Estimates from a network trained on simulations for materials that may not exist (not first-principles results)

ML-r2SCAN meta-GGA run on Ba₆Na₅Se in Immm, No. 71 finished: atomic volume = 48.4 Å³/atom
ML-r2SCAN+rVV10 run on Ag₂SiTe₃ in Cm, No. 8 finished: atomic volume = 29.4 Å³/atom
ML-r2SCAN meta-GGA run on VCuAu in P4/nmm, No. 129 finished: atomic volume = 14.3 Å³/atom
ML-r2SCAN meta-GGA run on Th₂Mg₃Nb₂O₁₂ in Pmmn, No. 59 finished: atomic volume = 12.5 Å³/atom